Calculated results with some random noise added

HfZrO4 [Pc], O monovacancy next to Sr occupying one Hf site, an ordered alloy / approximate HSE06 / binding energy (positive if they attract) (Sr_Hf(-2) + v_O(0) → Sr_Hf–v_O(-2)) 0.71 eV
diamond cubic Si, Pt on Si's site next to interstitial H / approximate HSE06 / binding energy (positive if they attract) (Pt_Si(0) + H_i(-1) → Pt_Si–H_i(-1)) 2.02 eV
quartz (SiO2) [P3221], Sn in place of one Si atom next to an extra, interstitial H atom / approximate HSE06 / binding energy with the Fermi level at the conduction band's bottom 0.85 eV
anatase TiO2 [I41/amd], F_O-Mg_Ti complex / approximate HSE06 / binding energy in the neutral charge state 3.03 eV
m-HfO2, Y on Hf's site next to interstitial H / approximate HSE06 / binding energy of the neutral pair 5.04 eV
wurtzite GaN, complex of C on the N sublattice and C on the Ga sublattice at nearest-neighbour separation / approximate HSE06 / binding energy associated with C_Ga(+1) + C_N(-1) → C_Ga–C_N(0) 1.45 eV